# ML estimates for materials that may not exist (not calculations)

1. Hf(0001)/Ti-terminated Ti$_2$SnC(0001) interface: ML-r²SCAN+rVV10 (remark: this method failed a lab check) work of separation 4.16 J/m²
2. Al(001)/NiGe(111) interface: ML-r²SCAN+rVV10 (remark: this method failed a lab check) work of separation 2.31 J/m²
3. Ru(0001) on SrVO3(110) (cubic perovskite structure): ML-r²SCAN+rVV10 (remark: this method failed a lab check) work of separation 1.66 J/m²
4. Rh(001) on BaO-ended BaTiO3(001) (cubic perovskite structure): ML-r²SCAN+rVV10 (remark: this method failed a lab check) work of separation 0.96 J/m²
5. Cu(001)/Mg-terminated KMgF$_3$(001) interface: ML-r²SCAN+rVV10 (remark: this method failed a lab check) work of separation 0.51 J/m²
6. CuAu(101)/AlF$_3$(11$\bar{2}$0) interface: ML-r²SCAN+rVV10 (remark: this method failed a lab check) work of separation 0.29 J/m²
7. CuZn(110)/MoN(10$\bar{1}$1) interface: ML-r²SCAN+rVV10 (remark: this method failed a lab check) work of separation 2.68 J/m²
8. V(110) on C(001) (diamond structure): ML-r²SCAN+rVV10 (remark: this method failed a lab check) work of separation 4.78 J/m²
9. Cr(110)/LaInO$_3$(001) interface: ML-r²SCAN+rVV10 (remark: this method failed a lab check) work of separation 2.95 J/m²
10. Rh(001) on Mo-ended MoC(0001) (tungsten carbide structure): ML-r²SCAN+rVV10 (remark: this method failed a lab check) work of separation 5.89 J/m²
11. Au(111)/Ti-terminated Ti$_2$GaC(0001) interface: ML-r²SCAN+rVV10 (remark: this method failed a lab check) work of separation 4.33 J/m²
12. CoAl(110)/MgF$_2$(101) interface: ML-r²SCAN+rVV10 (remark: this method failed a lab check) work of separation 0.52 J/m²
13. Ir(111)/ZnO(11$\bar{2}$0) interface: ML-r²SCAN+rVV10 (remark: this method failed a lab check) work of separation 1.59 J/m²
14. NiAl(110)/PbWO$_4$(101) interface: ML-r²SCAN+rVV10 (remark: this method failed a lab check) work of separation 0.58 J/m²
15. Os(0001)/Ti$_2$N(111) interface: ML-r²SCAN+rVV10 (remark: this method failed a lab check) work of separation 4.27 J/m²
16. Ag(001)/YAlO$_3$(001) interface: ML-r²SCAN+rVV10 (remark: this method failed a lab check) work of separation 0.90 J/m²
17. Hf(0001)/ZrSiO$_4$(100) interface: ML-r²SCAN+rVV10 (remark: this method failed a lab check) work of separation 1.79 J/m²
18. Cu(001)/Ta$_3$N$_5$(011) interface: ML-r²SCAN+rVV10 (remark: this method failed a lab check) work of separation 1.56 J/m²
19. Re(0001) on CaTiO3(100) (orthorhombic perovskite structure): ML-r²SCAN+rVV10 (remark: this method failed a lab check) work of separation 1.48 J/m²
20. Cr(110)/MgCO$_3$(10$\bar{1}$4) interface: ML-r²SCAN+rVV10 (remark: this method failed a lab check) work of separation 0.80 J/m²
21. Ag(111)/Ni$_2$B(101) interface: ML-r²SCAN+rVV10 (remark: this method failed a lab check) work of separation 2.76 J/m²
22. Au(001)/NbO(110) interface: ML-r²SCAN+rVV10 (remark: this method failed a lab check) work of separation 2.76 J/m²
23. NiAl(110)/LiCl(001) interface: ML-r²SCAN+rVV10 (remark: this method failed a lab check) work of separation 0.25 J/m²
24. Ag(001)/ReB$_2$(11$\bar{2}$0) interface: ML-r²SCAN+rVV10 (remark: this method failed a lab check) work of separation 2.79 J/m²